Rb2ZnCeS4 (space group Imm2)
functional: ML-HSE06
predicted bandgap: 2.0 eV

SrTi4O9 (space group Pmmn), Sc on Ti's site
functional: ML-r²SCAN with HSE06 band edges
remark: further charges may be stable
(0/+) level relative to the valence band maximum: 0.9 eV

K3Y(PO4)2 (space group P-3m1)
functional: ML-r2SCAN
shear modulus of elasticity: 34 GPa

film of hexagonal WC (10-10) on orthorhombic SrSnO3 (001)
functional: ML-r²SCAN+rVV10 with HSE06 band edges
remark: this method failed a lab check
n-SBH: 0.1 eV

amorphous Co-Ni-C-Ta (8 at.% Ni, 4 at.% C and 4 at.% Ta, balance Co)
functional: ML-r2SCAN
remark: a learned potential made the glass; the modulus is about 15% above a fully relaxed glass's
E: 157 GPa

Co3B/AlSb (110) interface
functional: ML-r2SCAN
energy per unit interface area: 1.4 J m⁻²

MnFe2Zr3 (space group P4/mmm), (001) surface
functional: ML-RPBE
RPBE adsorption energy of OOH: 2.0 eV

In3Al5As8 (space group P-4)
functional: ML-HSE06 with spin-orbit coupling
predicted bandgap: 1.8 eV